Surrogate-model predictions

Mo3Ge(100) (Pm-3n) on top of V3B4(001) (Immm) | ML-predicted r2SCAN+rVV10 | separation work: 5.18 J m⁻²
SrS2(001) (I4/mcm) on top of Ba2In2O5(100) (Ima2) | ML-predicted r2SCAN+rVV10 | separation work: 2.34 J m⁻²
Im-3m Na(110) on P63/mmc Hf(0001) | ML-predicted r2SCAN+rVV10 | separation work: 1.33 J m⁻²
β-silicon nitride-structured Si3N4(10−10)/Pb(111) interface | ML-predicted r2SCAN+rVV10 (remark: this method failed its lab check) | ideal work of separation (W_sep): 0.7 J m⁻²
R-3c GaF3(01-12) on R-3 ZnPtF6(01-12) | ML-predicted r2SCAN+rVV10 | separation work: 1.44 J m⁻²
ZrPtGe(100) (Pnma) on top of ZnSe(110) (F-43m) | ML-predicted r2SCAN+rVV10 (remark: this method failed a lab check: work of separation) | separation work: 2.04 J m⁻²
Nb3Al2C(110) (P4132) on top of InGaP2(100) (P-4m2) [zincblende (110)] | ML-predicted r2SCAN+rVV10 (remark: this method failed a lab check: work of separation) | separation work: 2.12 J m⁻²
V3Si(100) (Pm-3n) on top of TaC(100) (Fm-3m) | ML-predicted r2SCAN+rVV10 | separation work: 3.93 J m⁻²